These calculated values have been blurred a little, so none is exact

alpha-GaN, V(Ga)-Al(Ga) complex
functional: approximate HSE06
binding energy of the complex (isolated defects minus complex) for EF at midgap: -0.05 eV

2H-MoS2, H(i)-H(i) complex
functional: approximate HSE06
binding energy of the complex (isolated defects minus complex) for H(i)^× + H(i)^× → (H(i)–H(i))^×: 1.94 eV

ferroelectric orthorhombic HfO2, Al(Hf)-Al(Hf) complex
functional: approximate HSE06
remark: the host may rearrange around Al_Hf–Al_Hf(0)
binding energy of the complex (isolated defects minus complex) for Al(Hf)^× + Al(Hf)^× → (Al(Hf)–Al(Hf))^×: 1.15 eV

baddeleyite (ZrO2), O(i)-Si(Zr) complex
functional: approximate HSE06
binding energy of the complex (isolated defects minus complex) for neutral defects: 0.97 eV